Approximate values: calculated results with some random noise added.

The approximate DFT-HSE06 transition level above valence band (0/-1) for Cl on S's site in 2H-WS2 (P63/mmc) (remark: at or just beyond a band edge in HSE06) is 1.59 eV.
If you need the free energy of segregation to grain boundaries for aluminum in molybdenum at 650 K, approximate DFT-r2SCAN gives about -0.47 eV.
Approximate r²SCAN+rVV10 with HSE06 band edges puts the hole barrier for the HfTe2/1L BiOI junction (remark: this method failed a lab check: a barrier's change between two contacts, against spectra) at 1.72 eV.
This section concerns an Al dopant on a Sn site adjacent to a Sb dopant on a Sn site (AlSn–SbSn) in rutile SnO2, whose binding energy (positive if they attract) (Al_Sn(-1) + Sb_Sn(+1) → Al_Sn–Sb_Sn(0)) in approximate DFT-r2SCAN is about 0.6 eV.
As for a Zr dopant on a La site adjacent to an O-site vacancy (ZrLa–VO) in A-La2O3, the metastable transition level above valence band (+1/0) with approximate PBE0 comes out at 5.44 eV.
This section concerns P replacing N at the interface between In0.25Ga0.75N and the GaN(0001) substrate (2.85×10¹⁴ atoms/cm²), whose segregation energy (from the interior of GaN) in approximate DFT-HSE06 is -0.39 eV.
Using approximate DFT-HSE06, we find that the binding energy (positive if they attract) (between neutral defects) for a Zn dopant on an In site adjacent to an O-site vacancy (ZnIn–VO) in bixbyite In2O3 (Ia-3) is about 3.20 eV.
[approximate PBE0] The binding energy (positive if they attract) (F_i(-1) + H_i(+1) → F_i–H_i(0)) for a F interstitial adjacent to an interstitial H atom (F_i–H_i) in CaF2 (Fm-3m) is 1.46 eV.
Using approximate DFT-HSE06, we find that the binding energy (positive if they attract) (Fermi level at the valence band's top) for a Li dopant on a Ga site adjacent to a Li dopant on a Ga site (LiGa–LiGa) in wurtzite GaN (P6_3mc) (remark: the host may rearrange around Li_Ga–Li_Ga(0)) is 1.59 eV.
If approximate HSE06 with spin–orbit coupling is used for B for Si in plane 5 (site 1, with 4 Si as neighbours) at a contact of amorphous Ti0.50Si0.50 on Si, wide sample 1, the resulting segregation energy from the bulk is about -1.2 eV.
Going by approximate DFT-r2SCAN, the migration barrier (along [0 1 0]) for migration of the In interstitial in θ-Al2O3 (C2/m, q = +1) should be about 1.07 eV.
Within approximate DFT-r2SCAN, the segregation energy per defect for a Σ17(530) grain boundary in Mo (structure 2) with vacancies at both the loose site and the tight site comes to -3.37 eV.
Evaluating the hole barrier from the first layer into the second for the interface of Si with Si0.6875Ge0.3125, pseudomorphic on Si(001) with approximate HSE06 with spin–orbit coupling gives -0.1 eV.
For S on O's site next to interstitial Cu in alpha-quartz SiO2 (P3221), we find the approximate DFT-HSE06 binding energy (positive if they attract) (between neutral defects) to be 1.2 eV.
If you need the unrelaxed work of separation for the interface between crystalline Mo3Ta and a-ZrO2, with 4.5 O/nm² at the interface (remark: a learned potential made the glass), approximate DFT-r2SCAN gives about 3.25 J/m².
When cadmium incorporated on aluminum, gallium or indium sites at the interface between In0.5Al0.5As and the In0.5Ga0.5As(001) substrate (1.44×10¹⁴ atoms/cm²) is treated with approximate DFT-HSE06, the segregation energy (from the interior of In0.5Ga0.5As) is about 0.05 eV.
